Compound, Space group, Case, Method, Result
(101) Ge1 Mg1 N1 Sr2 surface, "P4/mmm, #123", -, an ML model of the study of adsorption in HSE06+D4 (starting from r2SCAN's structures), HSE06-D4 adsorption energy of OH -1.94 eV
Nb3GaN (niobium gallium nitride), "Cmcm, #63", (130) slab, ML-RPBE, RPBE ΔE_ads(*S) -2.56 eV
TiV2P2, Immm, (103) surface, ML-RPBE, RPBE ΔE_ads(*O) -1.64 eV
(112) Ge1 Si3 Sn2 surface, "Imm2, #44", -, an ML model of the study of adsorption in HSE06 (starting from r2SCAN's structures), adsorption energy E_ads of CO calculated with the HSE06 hybrid functional -0.77 eV
Ga6Ni5MoRh6 intermetallic, "P63mc, #186", (21-30) slab, ML-RPBE, RPBE ΔE_ads(*N) -0.39 eV
(001) B6 Ge3 In4 O27 Sr6 surface, "P4/nmm, #129", -, ML-RPBE, RPBE ΔE_ads(*C) 4.28 eV
HoAg2Ge2 (holmium silver germanide), "I4/mmm, #139", (103) slab, an ML model of the study of adsorption in HSE06 (starting from r2SCAN's structures), adsorption energy E_ads of CO calculated with the HSE06 hybrid functional -0.56 eV
Ni7Pd intermetallic, "P-6m2, #187", (10-10) slab, an ML model of the study of adsorption in HSE06 (starting from r2SCAN+rVV10's structures), adsorption energy E_ads of CO calculated with the HSE06 hybrid functional -1.81 eV
Ir3PtAl4 intermetallic, "P4/mmm, #123", (101) slab, ML-RPBE, RPBE ΔE_ads(*N) 0.42 eV
CaAl2Cu6Rh2 intermetallic, "P4/m, #83", (201) slab, an ML model of the study of adsorption in HSE06 (starting from r2SCAN+rVV10's structures), DFT-HSE06 adsorption energy of atomic carbon 2.68 eV
Hf5W2Si2 (hafnium tungsten silicide), "Pnma, #62", (100) slab, ML-RPBE, RPBE ΔE_ads(*S) -3.25 eV
NpMo6S8 (neptunium molybdenum sulfide), "R-3, #148", (11-20) slab, "ML-BEEF-vdW, on RPBE's structures", BEEF-vdW adsorption energy of OOH 2.89 eV
WMo2N6 (tungsten molybdenum nitride), "Pm, #6", (10-2) slab, ML-RPBE, RPBE ΔE_ads(*H) -0.94 eV
NaMgScWO6, P21, (001) surface, an ML model of the study of adsorption in HSE06 (starting from r2SCAN's structures), adsorption energy E_ads of H2O calculated with the HSE06 hybrid functional -0.99 eV
(100) Bi2 O12 Re2 Ru1 Tl1 surface, "I4/mmm, #139", -, an ML model of the study of adsorption in HSE06 (starting from r2SCAN+rVV10's structures), DFT-HSE06 adsorption energy of atomic hydrogen -0.96 eV
(310) C1 Si1 Th1 W2 surface, "Cmcm, #63", -, ML-RPBE, RPBE ΔE_ads(*C) 1.12 eV
LiFeIr3Al, I4/mmm, (105) surface, ML-RPBE, RPBE ΔE_ads(*N) -0.88 eV
BaNb5O13 (barium niobium oxide), "Pbcm, #57", (101) slab, an ML model of the study of adsorption in HSE06 (starting from r2SCAN's structures), adsorption energy E_ads of OH calculated with the HSE06 hybrid functional -1.42 eV
TiNbC2 (titanium niobium carbide), "R-3m, #166", (10-14) slab, ML-r2SCAN meta-GGA, ΔE_ads(OH) at the r²SCAN level -0.26 eV
Y2MgZn4Al intermetallic, "I4/mmm, #139", (001) slab, ML-RPBE, RPBE ΔE_ads(*N) -1.14 eV
Y3Tl intermetallic, "P63/mmc, #194", (10-10) slab, an ML model of the study of adsorption in HSE06+D4 (starting from r2SCAN's structures), O adsorption energy (HSE06+D4) -3.78 eV
Pr6Fe13Ge (praseodymium iron germanide), "I4/mcm, #140", (110) slab, an ML model of the study of adsorption in HSE06 (starting from r2SCAN's structures), DFT-HSE06 adsorption energy of atomic chlorine -2.80 eV
La2PdAs (lanthanum palladium arsenide), "Cmcm, #63", (041) slab, ML-r2SCAN meta-GGA, r²SCAN adsorption energy of F -2.97 eV
La8Au17Sb14 (lanthanum gold antimonide), "I4cm, #108", (101) slab, ML-r2SCAN meta-GGA, r²SCAN adsorption energy of F -1.84 eV